Estimates, from a fitted model

Columns: ML-estimated bulk modulus [GPa]; ML-estimated shear modulus [GPa]; ML-estimated melting point [K]; ML-estimated thermal conductivity [W/(m K)]
Ca3 Mn3 O28 W9 Zr2, 158, 71, 1700, 2.81
Ge1 Sb2, 40.2, 23, 800, 8.8
CsSb3O8, 96, 50, 1600, 4.93
Cs3 Ni2 O4, 32.8, 13, 1200, 1.50
Co1 Ga3 Sc10, 72, 40, 1400, 1.88
YTe2IO8, 61, 35, 1200, 1.79
Ga1.2Cu1.3Se1.7, 67, 30, 1200, 3.27
Mo8 Ta1, 258, 130, 2800, 115
Cr5 S16 Zr6, 68, 38, 1600, 1.78
K6Fe2O5, 38.9, 14, 1100, 1.89
Br1 Ca1 O2 Sb1, 41.0, 21, 1200, 1.60
Cr2 O6 Tc1, 204, 100, 1800, 11.4
Re3 Sb7, 126, 71, 1500, 5.6
B3 Co1 Eu1, 135, 100, 1800, 9.8
Ga0.1Zr0.9F3.5, 66, 34, 1100, 2.92
Gd2SrAl2S7, 61, 30, 1500, 0.87